Surrogate-model predictions (not first-principles results):

Na₂MoO₃(SeO₃) (space group #198) was studied in ML-r2SCAN, without spin-orbit coupling, over all directions, where its mean electron mass equals 10.3 m_e. Ag2TcBr6 (space group R-3) was studied in ML-r2SCAN+rVV10, where its mean electron mass equals 2.56 m_e. Rb₈Sn₄I₄Cl₃F₉ (space group #107) was studied in ML-r2SCAN+rVV10, where its mean electron mass equals 0.54 m_e. Within ML-r2SCAN meta-GGA, NaLaMo₂O₈ (space group #19) is found to have a mean electron mass of 7.0 m_e.